Machine-learning estimates, not calculations

- Pm-3m MgPd(100) on Fm-3m LaTe(100): estimated r²SCAN+rVV10 work of separation W_sep 2.1 J m-2
- Ta2N (10-10) (P-31m) on a Nb (110) (Im-3m) substrate: estimated r²SCAN+rVV10 work of separation W_sep 4.3 J m-2
- Ti2N (110) (P4_2/mnm) on a Mo (100) (Im-3m) substrate: estimated r²SCAN+rVV10 work of separation W_sep 4.4 J m-2
- Rh (001) on top of thortveitite-type Sc2Si2O7 (110): estimated r²SCAN+rVV10 (remark: this method failed a lab check: a work of adhesion's change between two substrates) work of separation W_sep 1.2 J m-2
- CoAl (110) on top of TaN-ended ε-Fe2N-type Ta2N (−12−11): estimated r²SCAN+rVV10 (remark: this method has passed no lab check, and failed one on pairs that react) work of separation W_sep 3.9 J m-2
- I4/mmm WSi2(110) on P63/mmc Ti3AlC2(0001): estimated r²SCAN+rVV10 work of separation W_sep 4.8 J m-2
- Ag3AsS4 (110) (Pmn2_1) on a ZnSiN2 (100) (Pna2_1) substrate: estimated r²SCAN+rVV10 work of separation W_sep 1.1 J m-2
- Fddd TiSi2(001) on Fd-3m ZrMo2(111): estimated r²SCAN+rVV10 work of separation W_sep 4.7 J m-2